A fitted model's guesses for real and hypothetical materials (not simulated directly).

* orthorhombic La2As (space group Pnma): ML-r2SCAN+rVV10 solar absorptance of an opaque sample 48.8 %
* YZr3Si8Ge4Pd4 (space group I4mm): ML-r2SCAN meta-GGA solar absorptance of an opaque sample 41.0 %
* orthorhombic Mo2Rh5Sb (space group Pbam): ML-r2SCAN meta-GGA solar absorptance of an opaque sample 35.1 %
* La2NbIr4Si3 (space group P-4m2): ML-r2SCAN meta-GGA solar absorptance of an opaque sample 50.6 %
* hexagonal NdGaAl (space group P63/mmc): ML-r2SCAN meta-GGA solar absorptance of an opaque sample 50.5 %
* hexagonal Hf7ScFe12Si16 (space group P6/mmm): ML-r2SCAN meta-GGA solar absorptance of an opaque sample 47.1 %
* NiPdAuIn (space group P-3m1): ML-r2SCAN meta-GGA solar absorptance of an opaque sample 35.6 %
* Rh4RuIn5 (space group P4/mmm): ML-r2SCAN meta-GGA solar absorptance of an opaque sample 45.5 %
* CoPt2Se6 (space group C2/m): ML-r2SCAN+rVV10 solar absorptance of an opaque sample 56.3 %
* GdSi (space group Cmcm): ML-r2SCAN meta-GGA solar absorptance of an opaque sample 53.4 %
* rhombohedral SrPdZnCu (space group R3m): ML-r2SCAN meta-GGA solar absorptance of an opaque sample 32.6 %
* monoclinic InTa5Se8 (space group C2/m): ML-r2SCAN meta-GGA solar absorptance of an opaque sample 59.6 %
* orthorhombic YScS (space group Pmmn): ML-r2SCAN meta-GGA solar absorptance of an opaque sample 46.5 %
* rhombohedral Hf4Mg3Zr8Ir9 (space group R-3): ML-r2SCAN meta-GGA solar absorptance of an opaque sample 45.2 %
* cubic CaLa3Te4 (space group Pm-3m): ML-r2SCAN+rVV10 solar absorptance of an opaque sample 57.5 %
* trigonal Zr2Sr4ZnIn (space group P-3m1): ML-r2SCAN meta-GGA solar absorptance of an opaque sample 44.8 %
* tetragonal CuPdSSe (space group P4/nmm): ML-r2SCAN meta-GGA solar absorptance of an opaque sample 52.5 %
* Mg3Mo4Zn (space group R-3m): ML-r2SCAN meta-GGA solar absorptance of an opaque sample 40.8 %
* Sn2SeTe2 (space group C2/m): ML-r2SCAN meta-GGA solar absorptance of an opaque sample 54.0 %
* Ti5CrBi2Sb3S5 (space group P63/mcm): ML-r2SCAN meta-GGA solar absorptance of an opaque sample 47.5 %
* orthorhombic Ta3Nb3Cr3B4Ir8 (space group Imm2): ML-r2SCAN meta-GGA solar absorptance of an opaque sample 42.0 %
* tetragonal Ba2Ag3Al4Au (space group P-4m2): ML-r2SCAN meta-GGA solar absorptance of an opaque sample 32.8 %
* orthorhombic La12NbSn12Ru7 (space group Cmcm): ML-r2SCAN meta-GGA solar absorptance of an opaque sample 48.2 %
* hexagonal Ta8W6Mo2PtC8N7 (space group P-6m2): ML-r2SCAN meta-GGA solar absorptance of an opaque sample 50.2 %